Surrogate-model predictions for real and hypothetical materials (not first-principles results)

Task: estimate the ML-r2SCAN+rVV10 result for amorphous Te73S27 oxide (remark: a learned potential made the glass).
Answer: Young's modulus 45.9 GPa